two-layer ZrCu2S4 / ML-r2SCAN+rVV10 (remark: this method failed a lab check) / reversible work of separation per unit interface area: 0.357 J m⁻²
two-layer MnPS3 / ML-r2SCAN+rVV10 (remark: this method failed a lab check) / reversible work of separation per unit interface area: 0.247 J m⁻²
two-layer CrGeTe3 / ML-r2SCAN+rVV10 (remark: this method failed a lab check) / reversible work of separation per unit interface area: 0.286 J m⁻²
two-layer Ta2Se3 / ML-r2SCAN+rVV10 (remark: this method failed a lab check) / reversible work of separation per unit interface area: 0.356 J m⁻²